Machine-learning estimates, not calculations

Calculations on interstitial Mn next to interstitial Si in diamond cubic Si (Fd-3m) with ML-estimated hybrid DFT (HSE06) yield an E_bind for Mn_i^+ + Si_i^0 ⇌ (Mn_i-Si_i)^+ (positive means attraction) of 2.3 eV.
Calculations on diffusion of interstitial Mn in α-quartz GeO2 (+3 charge state) with ML-DFT (r2SCAN) yield a migration barrier of 0.36 eV.